{"compound": "Ga1 P1 Sc2", "space_group": "Amm2", "method": "ML-r2SCAN", "E [GPa]": 166}